Estimated by a model fitted to DFT

[ML-predicted HSE06 hybrid DFT] elemental silicon-I, O_i–O_Si complex: Eb (energy released on pairing) for neutral pair from neutral constituents = 1.31 eV
[ML-estimated HSE06 hybrid DFT] zinc-blende SiGe, V_Si–Be_Si complex, long-range-ordered alloy: Eb (energy released on pairing) for n-type limit, EF = Ec = -0.65 eV
[surrogate HSE06 hybrid DFT] sphalerite zinc(II) selenide, N_i–P_Se complex: Eb (energy released on pairing) for P_Se• + N_i• ⇌ (P_Se–N_i)•• = 1.61 eV
[ML-predicted HSE06 hybrid DFT] antiferrodistortive strontium titanium oxide, V_O–Ca_Ti complex: Eb (energy released on pairing) for EF = Ev + Eg/2 = 0.23 eV
[surrogate HSE06 hybrid DFT] B1 magnesia, Sc_Mg–C_O complex: Eb (energy released on pairing) for EF = Ev + Eg/2 = 0.8 eV
[ML-predicted HSE06 hybrid DFT] bixbyite In2O3 (space group Ia-3), Be on In's site next to Zn on In's site: Eb (energy released on pairing) for Be_In• + Zn_In• ⇌ (Be_In–Zn_In)•• = 0.83 eV
[ML-predicted HSE06 hybrid DFT] ZB gallium(III) arsenide, pair made of an interstitial vanadium atom and Si at the As position: Eb (energy released on pairing) for Si_As′ + vanadium_i• ⇌ (Si_As–vanadium_i)× = 0.58 eV
[estimated HSE06 hybrid DFT] 4H-carborundum, Cu_i–Ti_Si complex: Eb (energy released on pairing) for EF = Ev + Eg/2 = 0.6 eV
[ML-estimated HSE06 hybrid DFT] m-zirconium oxide, Ni_i–W_Zr complex: Eb (energy released on pairing) for neutral pair from neutral constituents = 0.46 eV
[ML-predicted HSE06 hybrid DFT] α-quartz silicon dioxide (space group P3221, no. 154), Cu_i–Nb_Si complex: Eb (energy released on pairing) for neutral pair from neutral constituents = 2.66 eV
[surrogate HSE06 hybrid DFT] HfO2 (space group Pca21), Li on Hf's site next to interstitial O: Eb (energy released on pairing) for EF = Ev + Eg/2 = -0.27 eV
[surrogate HSE06 hybrid DFT] hafnium zirconate (space group Pc, no. 7), La_Hf–Be_Zr complex, long-range-ordered alloy: Eb (energy released on pairing) for Be_Zr• + La_Hf′ ⇌ (Be_Zr–La_Hf)× = 1.61 eV